Rough figures, taken from calculations and perturbed at random

formula  system  theory  binding energy Eb (positive if bound) for Ba_Hf (q = -2) + Mg_Hf (q = -2) ⇌ (Ba_Hf–Mg_Hf) (q = -4) [eV]
baddeleyite-type hafnium dioxide  defect pair of barium replacing hafnium and magnesium replacing hafnium  approximate HSE  -0.32